Surrogate-model predictions

Compound & Functional & Remark & Work of separation [J/m^2] \\
\hline
trigonal BaMg$_{2}$Sb$_{2}$(0001)/cubic GaSb(110) interface & estimated r2SCAN+rVV10 & - & 0.6 \\
tetragonal Co$_{2}$B(101)/tetragonal CuInS$_{2}$(101) interface & estimated r2SCAN+rVV10 & this method failed a lab check: work of separation & 1.7 \\
tetragonal AgYTe$_{2}$(001)/rhombohedral BaSiF$_{6}$(10$\bar{1}$0) interface & estimated r2SCAN+rVV10 & - & 0.5 \\
tetragonal Ti$_{5}$Se$_{4}$(100)/cubic AlAs(110) interface & estimated r2SCAN+rVV10 & this method failed a lab check: work of separation & 0.4 \\
monoclinic Ni$_{3}$Sn$_{4}$(20$\bar{1}$)/cubic CoGa(110) interface & estimated r2SCAN+rVV10 & - & 2.5 \\
orthorhombic BaPbO$_{3}$(110)/tetragonal MgSiAs$_{2}$(100) interface & estimated r2SCAN+rVV10 & - & 2.5 \\
ScB$_{2}$(10$\bar{1}$1)/Zr(0001) interface & estimated r2SCAN+rVV10 & this method has passed no lab check, and failed one on pairs that react & 3.6 \\
cubic CoGa(111)/CaFe2O4-type SrY$_{2}$O$_{4}$(100) interface & estimated r2SCAN+rVV10 & this method failed a lab check: work of separation & 1.1 \\
P4/mmm SrNb4O6(001) on Fm-3m SrO(100) & estimated r2SCAN+rVV10 & this method failed a lab check: work of separation & 1 \\
hexagonal ScTe(10$\bar{1}$3)/trigonal Li$_{2}$CeP$_{2}$(0001) interface & estimated r2SCAN+rVV10 & this method failed a lab check: work of separation & 1.2 \\
Fm-3m Pt(110) on P4132 Mo3Al2C(110) & estimated r2SCAN+rVV10 & - & 5.8 \\
Hf-terminated SrHfO$_{3}$(010)/Zn(0001) interface & estimated r2SCAN+rVV10 & this method failed a lab check: a work of adhesion's change between two substrates & 0.8 \\
cubic V$_{3}$Ge(100)/hexagonal Ti(0001) interface & estimated r2SCAN+rVV10 & - & 4.4 \\
TaSi$_{2}$(11$\bar{2}$1)/Pd(111) interface & estimated r2SCAN+rVV10 & this method has passed no lab check, and failed one on pairs that react & 4.6 \\
I4/mmm CaO2(001) on P-3m1 Mg3Sb2(0001) & estimated r2SCAN+rVV10 & - & 2.2 \\
Pt(111) on AlF3(10−10) (rhombohedral trifluoride structure) & estimated r2SCAN+rVV10 & this method failed a lab check: a work of adhesion's change between two substrates & 0.3 \\